This document contains no calculations or measurements, only machine-learned estimates of what each named method would give. Some random noise has been added.

Question: For Cu(111) bonded to Li2SiO3(100) with O at 0.77 monolayer coverage in between (remark: not checked against measurements), what is the work of separation (relaxed, with the impurity staying on whichever surface gives the lower energy) in ML-estimated r2SCAN meta-GGA? Answer: 0.6 J m-2.
With ML-estimated r2SCAN meta-GGA, the segregation energy per dopant atom for an extra Ta atom between lattice sites at an interface site in the Er5Si3 (Mn5Si3 type)/Si(001) stack (remark: an idealized interface) is -2.4 eV.
We report the ML-estimated HSE06 hybrid DFT E_bind (neutral defects, > 0 is attractive) for a nearest-neighbor Sn(Si)–Vac(Si) pair in zincblende SiGe (an ordered alloy) as about 0.6 eV.
If you need the interfacial segregation energy (energy at the preferred interface site, taking the semiconductor interior as zero) for interstitial Cl at the junction of Hf and Si(001) (remark: an idealized interface), ML-estimated r2SCAN meta-GGA gives -1.8 eV.
Within ML-estimated HSE06 hybrid DFT, the binding energy of the complex (positive = bound) for neutral pair from neutral constituents for the Ni-Au pair (Ni_Sn–Au_Sn) in rutile SnO2 (P42/mnm) comes to 0.7 eV.
Within ML-estimated HSE06 hybrid DFT, the pairing energy for neutral pair from neutral constituents (isolated defects minus complex) for a pair made of an interstitial Mn atom and a Bi-for-Te substitution in zinc-blende ZnTe comes to about 2.03 eV.
The ML-estimated r2SCAN+rVV10 relaxed work of separation (impurity left on the energetically preferred surface) for an overlayer of Cd(0001) on polar orthorhombic hafnia-type HfO2(110) with 12.3 atoms/nm² of Zr at the buried interface (remark: this method failed a lab check: a work of adhesion's change between two substrates) is about 2.7 J m-2.
Our ML-estimated HSE06 hybrid DFT estimate of the sequential binding energy (energy with which the preformed neutral cluster holds one further neutral interstitial) for an extra H atom between lattice sites trapped by a vacant site bordered by one C in substitutional positions in diamond-cubic Ge is 3.0 eV.
For the association energy (neutral pair from neutral constituents, energy cost of separating the pair) of a F–B defect pair (F_O–B_i) in tetragonal zirconium silicate (ZrSiO4) (I4_1/amd, #141), ML-estimated HSE06 hybrid DFT yields -0.7 eV.
